Machine-learning estimates, not calculations

Crystal  Theory  Remark  Ideal work of separation [J m⁻²]
Ru$_5$Si$_3$(110) (Pbam) on top of Mg$_2$Sn(110) (Fm$\bar{3}$m)  estimated r2SCAN+rVV10  this method failed a lab check: work of separation  2.66
HfSe$_3$(001) (P2$_1$/m) on top of Ba$_2$PbO$_4$(110) (I4/mmm)  estimated r2SCAN+rVV10  -  0.42
YSe(100) (Fm$\bar{3}$m) on top of CoB(210) (Pnma)  estimated r2SCAN+rVV10  -  2.68
Pb(100) (Fm$\bar{3}$m) on top of YNi$_2$(100) (Fd$\bar{3}$m)  estimated r2SCAN+rVV10  -  2.17
MoN(11$\bar{2}$0) (P6$_3$mc) on top of Bi$_2$Te$_2$Se(0001) (R$\bar{3}$m)  estimated r2SCAN+rVV10  this method failed a lab check: work of separation  1.22
Ca$_2$Sn(001) (Pnma) on top of SrSi$_6$N$_8$(010) (Imm2)  estimated r2SCAN+rVV10  -  1.7
Pm-3m ScAl3(111) on P-31c Ti3O(0001)  estimated r2SCAN+rVV10  -  3.83
YSi$_2$(001) (I4$_1$/amd) on top of Zr(0001) (P6$_3$/mmc)  estimated r2SCAN+rVV10  -  3.71
Ru$_2$B$_3$(10$\bar{1}$0) (P6$_3$/mmc) on top of Cd(10$\bar{1}$1) (P6$_3$/mmc)  estimated r2SCAN+rVV10  -  2.37
MoP(0001) (P$\bar{6}$m2) on top of KBrO$_3$(11$\bar{2}$0) (R3m)  estimated r2SCAN+rVV10  this method failed a lab check: work of separation  5.23
BaNbO$_3$(100) (Pm$\bar{3}$m) on top of MgAu(100) (Pm$\bar{3}$m)  estimated r2SCAN+rVV10  -  1.37
P63/mmc K3As(10-10) on Cm ScAl3N4(010) [wurtzite (11-20)]  estimated r2SCAN+rVV10  -  0.77
Tl(0001) on TiC(110) (rock salt structure)  estimated r2SCAN+rVV10  this method has passed no lab check, and failed one on pairs that react  1.78
Pnma GdScO3(110) on Fdd2 PtF4(010)  estimated r2SCAN+rVV10  -  2.77
LaScO$_3$(001) (Pnma) on top of Ba$_3$Nb$_2$O$_8$(01$\bar{1}$2) (R$\bar{3}$m)  estimated r2SCAN+rVV10  -  1.36
Im-3m Cr(111) on P63/mmc Sr(10-10)  estimated r2SCAN+rVV10  -  1.95
RbLaO$_2$(10$\bar{1}$4) (R$\bar{3}$m) on top of SrBi$_2$Ta$_2$O$_9$(100) (Cmc2$_1$)  estimated r2SCAN+rVV10  -  1.4
La(111) on BeAl$_2$O$_4$(101)  estimated r2SCAN+rVV10  this method failed a lab check: a work of adhesion's change between two substrates  1.76
Pnnm CaBr2(100) on Pca21 HfO2(100)  estimated r2SCAN+rVV10  -  0.78
Rb$_2$HgO$_2$(001) (I4/mmm) on top of NdS$_2$(010) (P2$_1$/c)  estimated r2SCAN+rVV10  -  0.57
LiBr(110) (Fm$\bar{3}$m) on top of LaYO$_3$(001) (Pnma)  estimated r2SCAN+rVV10  -  0.79
DyH$_2$(110) (Fm$\bar{3}$m) on top of RbCl(110) (Fm$\bar{3}$m)  estimated r2SCAN+rVV10  this method failed a lab check: work of separation  0.39
AuSn(0001) (P6$_3$/mmc) on top of SiO$_2$(100) (P4$_3$2$_1$2)  estimated r2SCAN+rVV10  this method failed a lab check: work of separation  1.89
P4/mmm K2PdCl4(100) on Ibam Ba2ZnBi2(011)  estimated r2SCAN+rVV10  -  0.49
Ca(110) (Fm$\bar{3}$m) on top of ZrIr$_3$(111) (Pm$\bar{3}$m)  estimated r2SCAN+rVV10  -  2.56
AgInSe$_2$(110) (I$\bar{4}$2d) on top of BaSnO$_3$(110) (Pm$\bar{3}$m)  estimated r2SCAN+rVV10  -  1.24
Pnma IrGe(001) on I4/mcm Cr5B3(001)  estimated r2SCAN+rVV10  -  4.48
AuZn(110) (Pm$\bar{3}$m) on top of TaRu(110) (P4/mmm)  estimated r2SCAN+rVV10  -  3.77
TiSe(10$\bar{1}$0) (P6$_3$/mmc) on top of ScAlCO(01$\bar{1}$2) (R$\bar{3}$m)  estimated r2SCAN+rVV10  this method failed a lab check: work of separation  0.45
I-4 ZnGa2Te4(100) on P4/nmm LaSF(001)  estimated r2SCAN+rVV10  -  0.26
AuSn$_4$(010) (Ccce) on top of LaRh$_2$(111) (Fd$\bar{3}$m)  estimated r2SCAN+rVV10  -  2.77
I4/mmm SrGa4(112) on P-4m2 InGaAs2(100) [zincblende (110)]  estimated r2SCAN+rVV10  this method failed a lab check: work of separation  1.13